These calculated values have been blurred a little, so none is exact

{"compound": "HfZrO₄ (HZO)", "space_group": "Pc", "system": "Al_Hf-Y_Hf, an ordered alloy", "method": "approximate HSE06 hybrid DFT", "remark": "the host may rearrange around Al_Hf–Y_Hf(0)", "transition level above valence band (0/-2) [eV]": 2}
{"compound": "polar orthorhombic hafnia", "space_group": "Pca2₁", "system": "Sc_Hf-Si_Hf", "method": "approximate HSE06 hybrid DFT", "remark": "the host may rearrange around Sc_Hf–Si_Hf(+1)", "transition level above valence band (+1/0) [eV]": 0.56}
{"compound": "wurtzite GaN", "space_group": "P63mc", "system": "Mn on Ga's site next to P on N's site", "method": "approximate HSE06 hybrid DFT", "transition level above valence band (+1/0) [eV]": 0.99}
{"compound": "2H-tungsten disulphide", "system": "N_S-Hᵢ", "method": "approximate HSE06 hybrid DFT", "binding energy (positive if they attract) (Fermi level at the valence band's top) [eV]": 2.97}
{"compound": "Si", "space_group": "Fd-3m", "system": "Br migration by the interstitial mechanism, diamond-cubic, charge +1", "method": "approximate r2SCAN meta-GGA", "remark": "The program warned of excitonic_instability at the lowest form or on the highest hop, so an electronic state may not be the lowest; At the highest saddle the closed shell isn't the lowest electronic state; If the spin changes on the way, to 2 unpaired electrons, the barrier in r2SCAN in the smaller cell could be as low as 1.60 eV", "migration barrier (in all three dimensions) [eV]": 1.78}
{"compound": "monoclinic zirconium dioxide", "system": "Al_Zr-Al_Zr", "method": "approximate HSE06 hybrid DFT", "binding energy (positive if they attract) (Al_Zr(0) + Al_Zr(0) → Al_Zr–Al_Zr(0)) [eV]": 2.23}
{"compound": "4H-silicon carbide", "space_group": "P6₃mc", "system": "V_Si-Oᵢ", "method": "approximate HSE06 hybrid DFT", "remark": "v_Si–O_i(0) can rearrange into a lower defect; v_Si–O_i can rearrange into a lower defect", "transition level above valence band (+1/0) [eV]": 0.63}
{"compound": "cubic yttria", "space_group": "Ia3̄", "system": "Oᵢ defect", "method": "approximate HSE06 hybrid DFT", "transition level above valence band (0/-2) [eV]": 1.76}
{"compound": "sinoite (disilicon dinitride oxide)", "system": "Al_Si-P_Si", "method": "approximate HSE06 hybrid DFT", "transition level above valence band (0/-2) [eV]": 5.37}
{"compound": "InP (indium(III) phosphide)", "system": "Be_In-Sn_In", "method": "approximate HSE06 hybrid DFT", "binding energy (positive if they attract) (Be_In(-1) + Sn_In(+1) → Be_In–Sn_In(0)) [eV]": 0.58}
{"compound": "AlAs (aluminum arsenide)", "system": "Auᵢ migration, +1 charge state", "method": "approximate r2SCAN meta-GGA", "migration barrier (in all three dimensions) [eV]": 0.43}
{"compound": "c-boron nitride", "system": "S_N-Si_B", "method": "approximate HSE06 hybrid DFT", "binding energy (positive if they attract) (S_N(+1) + Si_B(+1) → S_N–Si_B(+2)) [eV]": -2.01}
{"compound": "rhombohedral LAO", "space_group": "R3̄c", "system": "V_O-V_O", "method": "approximate HSE06 hybrid DFT", "binding energy (positive if they attract) (Fermi level at mid-gap) [eV]": 0.2}
{"compound": "Ga2O3", "space_group": "C2/m", "system": "Zn migration by the interstitial mechanism, β-phase, charge +2", "method": "approximate r2SCAN meta-GGA", "migration barrier (along [0 1 0]) [eV]": 0.69}
{"compound": "α-quartz germania", "space_group": "P3₁21", "system": "Pᵢ migration, -1 charge state", "method": "approximate HSE06 hybrid DFT", "remark": "In r2SCAN a form with the displaced host atom further from the guest, or the host further rearranged, lies up to 0.3 eV below the lowest compact form", "migration barrier (in all three dimensions) [eV]": 2.04}
{"compound": "alpha-aluminum oxide", "space_group": "R3̄c", "system": "C_O-Ge_Al", "method": "approximate HSE06 hybrid DFT", "binding energy (positive if they attract) (C_O(-2) + Ge_Al(+1) → C_O–Ge_Al(-1)) [eV]": 2.98}
{"compound": "ZnO (zinc(II) oxide)", "system": "Zn-vacancy-assisted migration of Zn-site Sc, -1 charge state", "method": "approximate r2SCAN meta-GGA", "migration barrier (within the (0 0 1) plane) [eV]": 1.52}
{"compound": "tetragonal STO", "space_group": "I4/mcm", "system": "Sbᵢ migration, +5 charge state", "method": "approximate r2SCAN meta-GGA", "migration barrier (in all three dimensions) [eV]": 3.57}
{"compound": "anatase (titania)", "system": "Y_Ti-Y_Ti", "method": "approximate HSE06 hybrid DFT", "transition level above valence band (-1/-2) [eV]": 0.72}
{"compound": "β-silicon nitride", "space_group": "P6₃/m", "system": "Asᵢ migration, +1 charge state", "method": "approximate r2SCAN meta-GGA", "migration barrier (along [0 0 1]) [eV]": 0.28}
{"compound": "sphalerite (zinc sulphide)", "system": "Ag_Zn-Al_Zn", "method": "approximate HSE06 hybrid DFT", "binding energy (positive if they attract) (Ag_Zn(0) + Al_Zn(+1) → Ag_Zn–Al_Zn(+1)) [eV]": -0.04}
{"compound": "bixbyite indium(III) oxide", "space_group": "Ia3̄", "system": "Zr_In-Oᵢ", "method": "approximate HSE06 hybrid DFT", "transition level above valence band (+1/-1) [eV]": 2.01}
{"compound": "InGaZnO4", "space_group": "P2/m", "system": "N on O's site next to W on In's site, an ordered alloy", "method": "approximate HSE06 hybrid DFT", "remark": "N_O–W_In(+5) is lower with its parts further apart; the host may rearrange around N_O–W_In(+5); N_O–W_In(+5) may not be converged; the host may rearrange around N_O(+2); W_In(+3) may not be converged", "binding energy (positive if they attract) (N_O(+2) + W_In(+3) → N_O–W_In(+5)) [eV]": -0.55}
{"compound": "α-quartz silicon dioxide", "space_group": "P3₂21", "system": "F_O-V_O", "method": "approximate HSE06 hybrid DFT", "transition level below conduction band (0/-1) [eV]": 2.9}
{"compound": "hexagonal La2O3", "space_group": "P-3m1", "system": "interstitial H next to interstitial O", "method": "approximate HSE06 hybrid DFT", "remark": "the host may rearrange around H_i–O_i(-3); H_i–O_i(-3) may not be converged", "binding energy (positive if they attract) (H_i(-1) + O_i(-2) → H_i–O_i(-3)) [eV]": 0.19}
{"compound": "fluorite-type calcium fluoride", "space_group": "Fm3̄m", "system": "Ca-vacancy-assisted migration of Ca-site Be, -2 charge state", "method": "approximate r2SCAN meta-GGA", "migration barrier (in all three dimensions) [eV]": 1.98}
{"compound": "wurtzite beryllia", "space_group": "P6₃mc", "system": "Be-vacancy-assisted migration of Be-site Cu, -2 charge state, unpaired electrons: 1", "method": "approximate HSE06 hybrid DFT", "migration barrier (within the (0 0 1) plane) [eV]": 2.39}